Values estimated by a neural network (not simulated directly)

ML-r²SCAN+rVV10 with HSE06 band edges run on Na(110) on an orthorhombic perovskite-structured NaTaO3(001) substrate finished: n-type Schottky barrier height = -0.21 eV
ML-r²SCAN+rVV10 with HSE06 band edges run on CuAu(101) on a rutile-structured ZnF2(110) substrate finished: n-type Schottky barrier height = 1.47 eV
ML-r²SCAN+rVV10 with HSE06 band edges run on Re(0001) on a C(110) (diamond type) substrate finished: n-type Schottky barrier height = 4.21 eV
ML-r²SCAN+rVV10 with HSE06 band edges run on Sb(0001) on a berlinite-structured AlPO4(10−12) substrate finished: n-type Schottky barrier height = 2.64 eV